# Approximate values from a learned model

Formula  Symmetry  Case  Method  Remark  Result
La13Ag2Bi4Pt2  Pmm2  (001) surface  ML-r²SCAN  -  E_surf 0.74 J/m^2
Ag₄Dy₃Si₄  P-43m  -  ML-r²SCAN  4f levels left out  estimated energy band gap 0.00 eV
non-crystalline Ag₁₅Se₂₉Te₅₆  -  -  ML-r2SCAN+rVV10  a learned potential made the glass  formation energy per atom 0.08 eV/atom
NiI₂O₆  Pa-3  -  ML-HSE06  -  high-frequency dielectric constant 3.65